# Approximate values from a learned model

Formula, Symmetry, Case, Method, Remark, Result
Ge4Mo3N9, P63/mmc, -, ML-r2SCAN, -, estimated electronic band gap 0.00 eV
"a-Ti–Hf–Nb–Si–O (13.6 at.% Ti, 8.8 at.% Hf, 5.2 at.% Nb, 4.9 at.% Si and 67.5 at.% O)", -, -, ML-r2SCAN, a learned potential made the glass, static dielectric constant ε_0 18.8
Ba2GeO4, I4/mmm, interstitial H, "an ML model of the study of a defect (r2SCAN, against HSE06's band edges)", further charges may be stable, defect formation enthalpy at mid-gap E_F under the growth conditions most favourable to the defect 0.66 eV
C12H8N2O5, C2/c, -, ML-r2SCAN, without LO-TO splitting, maximum zone-center phonon frequency (no LO-TO splitting) 3243 1/cm
MgTa2O6, I41/amd, "Ta and Mg on each other's sites, charge: 0", ML-r2SCAN, -, antisite pair formation energy (nearby sites) 1.36 eV
"a-Hf–Al–Zr–O–N (16.9 at.% Hf, 13.7 at.% Al, 9.7 at.% Zr, 31.6 at.% O and 28.1 at.% N)", -, -, ML-r2SCAN+rVV10, a learned potential made the glass, E_form -2.57 eV atom⁻¹
"Si (100) with a BaSi6 overlayer, with interfacial In", -, -, ML-r2SCAN with HSE06 band edges, this method failed a lab check, Schottky barrier Φ_n 0.59 eV
"Si0.25Ge0.65625Sn0.09375/SiGe (53.125% Ge) heterostructure, strained to Si0.6875Ge0.3125 (001)", -, -, ML-HSE06 + spin-orbit coupling, this method failed a lab check, valence band discontinuity ΔE_v (positive if higher in Si0.25Ge0.65625Sn0.09375) 0.47 eV
Ta2N3, P-3m1, "N–Ta antisite pair, charge: 0", ML-r2SCAN, -, antisite pair formation energy (nearby sites) 8.08 eV
6H-SiC (000-1) with a MgIn overlayer, -, -, ML-r2SCAN with HSE06 band edges, this method failed a lab check, Schottky barrier Φ_n 1.69 eV
MoTmO4Br, C2/m, -, ML-r2SCAN, without LO-TO splitting, maximum zone-center phonon frequency (no LO-TO splitting) 971 1/cm
CdCu2GeTe2Se2(011) slab, Fmm2, -, ML-r2SCAN+rVV10, -, surface energy per unit area 0.51 J m-2
Mo2PN, P-3, -, "ML-r2SCAN, quasi-harmonic to first order", -, mean linear thermal expansion coefficient at 300 K from r2SCAN 6.3 ppm/K
Pt2TiHf(015) slab, Amm2, -, ML-PBEsol, -, workfunction 4.19 eV
VTi3Li5SrO11, Cc, -, ML-r2SCAN, -, clamped-ion dielectric permittivity ε(∞) 4.87
NbTi8Ta3Ca3N13, R-3m, -, ML-r2SCAN, -, G 169 GPa
O2AuNi9, P-3m1, -, ML-PBEsol, -, G 66 GPa
SrGa2, Fd-3m, -, ML-r2SCAN, -, intrinsic resistivity at 300 K 24.7 uOhm cm
"NaTaO3/KTaO3 heterostructure, strained to YAlO3 (001)", -, -, an ML model of a dielectric-dependent hybrid + spin-orbit coupling, this method failed a lab check, conduction band discontinuity ΔE_c (positive if higher in KTaO3) -0.50 eV
"Fm-3m PbS(100) on Fm-3m CaF2(110), fit 2", -, -, ML-r2SCAN+rVV10, this method failed a lab check, interfacial work of separation 0.43 J m-2
CeO2 (111) (fluorite type) with a Ta (110) overlayer, -, -, ML-r2SCAN+rVV10 with HSE06 band edges, -, Schottky barrier Φ_n 0.65 eV
Y2VNi9, P4/mmm, (110) surface, ML-r2SCAN, -, workfunction 3.77 eV
Nb2O2Ru(103) slab, I4/mmm, -, ML-r2SCAN, -, workfunction 3.98 eV
NaGe (sodium germanide), R-3, -, ML-r2SCAN, -, static ε_r 16.2
a-Si0.68Te0.18Sb0.14, -, -, an ML model of a learned potential, -, ρ_mass 4.21 g/cc
OF7P, Amm2, -, ML-HSE06, -, estimated electronic band gap 6.07 eV
film of BiPt on HfSiO4, -, -, ML-r2SCAN, a learned potential made the glass, unrelaxed work of separation 0.18 J m-2
Ag (silver), P6/mmm, dilute Cu dopant, ML-r2SCAN, -, enthalpy of solution from the pure element 0.41 eV
Mg14Si14HgAs9P21, P2221, -, "ML-HSE06, on the structure from r2SCANh", -, electronic contribution to the relative permittivity at the HSE06 level 8.2
"a-HfBNH (atomic ratio Hf:B:N:H = 53:14:8:25, mass density 2.413 g cm⁻³)", -, -, ML-r2SCAN+rVV10, a learned potential made the glass, E_form -0.49 eV atom⁻¹
SrCoZn2Ga, P4/mmm, -, ML-r2SCAN, -, G 38.5 GPa
Au3Cu2Ta2CsSe8, P1, -, ML-r2SCAN and HSE06, -, clamped-ion dielectric permittivity ε(∞) 5.87